Estimates, from a fitted model

ML-estimated refractive index
Sr4Te4O15 is 1.75
Cs₂Sr₂(NO₄)₃ is 1.57
CrIO₅Te₂ is 2.23
Ba2ScBrO3 is 1.98
Na3InF6 is 1.35
P2₁/c Mg₀.₉₅Eu₀.₀₅SiO₃ is 1.64
Ni0.728Zn0.182Mg0.04Mn0.03Fe0.04Al1.99O4 is 1.84
calcium tin selenide (Ca₂SnSe₄) is 2.36
Rb₂Ca(CO₃)₂ is 1.59
Ca₂BrN is 2.14
Ca2Cs2O12Se3 is 1.59
BaBF₅ is 1.42
Si(Fe3O5)4 is 2.53
CSeO is 1.68
K₁.₂₈Na₀.₇₂MgC₂O₆ is 1.57
nickel magnesium fluoride (Ni₀.₇Mg₀.₃F₂) is 1.48
beryllium zinc selenide (Be₀.₆₉Zn₀.₃₁Se) is 2.42
GaH2CaO2F3 is 1.53
CuRe₆I₂O₂₇ is 2.03
Al4H12I3N11Sr6 is 1.90
CsK2As is 2.89
PrTaO4 is 2.12
Ba3V2(SO4)4 is 1.70
CdBiCl0.97F0.03O2 is 2.13